A fitted model's guesses for known or invented materials (not first-principles results).

Compound  Space group  Theory  Result
Ni5LiRu4  P4/mmm  ML-r2SCAN  optical dielectric constant (real part, 633 nm) -21
SrVO2(TaO4)  P2_1/c, monoclinic  ML-r2SCAN  m*_DOS,h 8 m0